Estimated by a model fitted to DFT

When the MoO$_{2}$ (100) [P4$_{2}$/mnm]/BaMg$_{2}$Sb$_{2}$ (0001) [P-3m1] interface is calculated with estimated r2SCAN+rVV10 (remark: this method failed a lab check: work of separation), the work of separation is 0.97 J/m².
We ran estimated r2SCAN+rVV10 on the TiSi (210) [Pnma]/Os (0001) [P6$_{3}$/mmc] interface and found that its work of separation is 4.56 J/m².
When the BaMoO$_{3}$ (100) [Pm-3m]/BaTiO$_{3}$ (100) [P4mm] interface is calculated with estimated r2SCAN+rVV10 (remark: this method failed a lab check: work of separation), the work of separation is 2.95 J/m².
When the Cr$_{2}$AlC (0001) [P6$_{3}$/mmc]/AgInSe$_{2}$ (110) [I-42d] interface is calculated with estimated r2SCAN+rVV10 (remark: this method failed a lab check: work of separation), the work of separation is 2.53 J/m².